These calculated values have been blurred a little, so none is exact

4H-SiC, B_Si–Be_Si / approximate HSE06 / Eb (isolated defects minus complex) for B_Si^{-1} + Be_Si^{-1} ⇌ (B_Si-Be_Si)^{-2} -0.26 eV
Si, Bi_Si–Bi_Si / approximate HSE06 / Eb (isolated defects minus complex) for neutral defects 0.1 eV